At the ML-r2SCAN+U level, LiLuMn₃O₈ (space group R3̄m) shows an electron effective mass of 1.84 m_e.
At the ML-r2SCAN with HSE06's shift level, (Nb₂O₅)₀.₃₃₃(MgO)₀.₄₅₃(SiO₂)₀.₂₁₃ glass (remark: a learned potential made the glass; this method failed a lab check) shows an estimated Tauc gap of 4.45 eV.